Source of all values: a machine-learned model estimating the named method's output, not calculations or measurements. Some random noise has been added.

The ML-predicted HSE06 pairing energy (isolated neutral defects minus neutral pair, positive if bound) for the Be_Si substitutional defect adjacent to a single Sc interstitial in silicon is 2.57 eV.
With the ML-predicted HSE06 functional, the pair dissociation energy (energy needed to split the neutral pair into isolated neutral defects) for the 1NN complex of a vacancy on the Hf sublattice with W occupying one Hf site in hafnon, HfSiO4 works out to about 3.9 eV.
Within the ML-predicted r2SCAN+rVV10 approximation, the relaxed work of separation (cost per unit area of detaching the film, with the impurity on the more favourable face) for an overlayer of CuPd(110) on Mo2N(001) (anti-anatase structure) with C at an areal density of 8.3 nm^-2 at the buried interface (remark: this method has passed no lab check, and failed one on pairs that react) takes the value 1.4 J/m2.
If ML-predicted r2SCAN+rVV10 is used for Ba(110) on β-NaFeO2-type MgSiN2(100) with 6.2 atoms/nm² of F trapped beneath the film (remark: this method failed its lab check), the resulting relaxed work of separation (cost per unit area of detaching the film, with the impurity on the more favourable face) is 1.68 J/m².
Based on ML-predicted HSE06, the pair binding energy (neutral charge states, negative if unbound) for Cr occupying one Zn site and interstitial Nb in adjacent positions in the zinc-blende ZnSe lattice is estimated at 2.71 eV.
Within ML-predicted r2SCAN, the interfacial segregation energy (energy at the preferred interface site, taking the semiconductor interior as zero) for Te substituting for Si at the buried interface of PdSi-covered Si(110) (remark: an idealized interface) comes to -2.1 eV.
ML-predicted r2SCAN puts the segregation energy (final minus initial energy as the dopant leaves the semiconductor interior for the best interface site) for the vanadium interstitial where amorphous Zn0.7Zr0.3O1.3 meets Si(001) (remark: an idealized interface; a learned potential made the glass) at -0.5 eV.
In ML-predicted r2SCAN, the interfacial segregation energy (energy at the preferred interface site, taking the semiconductor interior as zero) associated with a single Cu interstitial at the interface of BaGe on Si(001) (remark: an idealized interface) is -1.2 eV.
The entry for a layer of Al(001) on a substrate of MoSi2(001) (molybdenum disilicide structure) with Mg at 1/4 monolayer coverage sandwiched between them (remark: not checked against measurements) records the ML-predicted r2SCAN film-substrate work of separation (including relaxation, with the impurity remaining on the surface where it is more stable) as 1.7 J/m2.
Evaluating the segregation energy (minimum dopant energy over interface sites minus its energy within the semiconductor) for the vanadium interstitial located at the Si(001)/Zr3In boundary (remark: an idealized interface) with ML-predicted r2SCAN gives about -2.0 eV.
The binding energy for CdTe containing the H-on-Te substitution and the Ru_i defect as nearest neighbours (remark: all defects neutral), according to ML-predicted HSE06, is 2.0 eV.
Estimated segregation energy (minimum dopant energy over interface sites minus its energy within the semiconductor) for a single Ag interstitial at an interface site in the Zr5Si3/Si(111) stack (remark: an idealized interface) (ML-predicted r2SCAN): about -1.3 eV.
For NiAl(110) in contact with YF3(010) (β-YF3 structure) across an interface containing 8.4 atoms/nm² of F (remark: this method failed a lab check: a work of adhesion's change between two substrates), the ML-predicted r2SCAN+rVV10 relaxed work of adhesion is 0.8 J/m2.
Within the ML-predicted HSE06 approximation, the binding energy (drop in energy from two distant neutral defects to one neutral pair) for the 1NN complex of a single vanadium interstitial with interstitial Na in GaN takes the value about 1.5 eV.
As for the amorphous ZrO1.71N0.19/SiGe3(001) interface with C on a host lattice site (remark: an idealized interface; a learned potential made the glass), the dopant segregation energy (positive if the dopant prefers the semiconductor interior to every interface site) with ML-predicted r2SCAN comes out at -0.8 eV.
The value we adopt for the ML-predicted HSE06 binding energy of the added interstitial of germanium containing one Pt atom in an interstitial position attached to a vacant site bordered by four P in substitutional positions (remark: all defects neutral) is 3.82 eV.
The ML-predicted HSE06 number for the neutral binding energy (referenced to the two isolated neutral defects, positive if pairing is favoured) of the nearest-neighbour configuration of an interstitial Sc atom and an extra Pt atom between lattice sites in Al2O3 (C2/m) is 1.1 eV.
